Surrogate-model predictions

## polar orthorhombic HfO2, Mn_Hf-Sr_Hf complex
estimated HSE06 results
association energy for Mn_Hf(-3) + Sr_Hf(-2) → Mn_Hf–Sr_Hf(-5): -0.78 eV

## 4H-SiC [P63mc], 1NN complex of As occupying one C site with one C atom in an interstitial position
surrogate HSE06 results
binding energy of the pair in charge state -1: 1.04 eV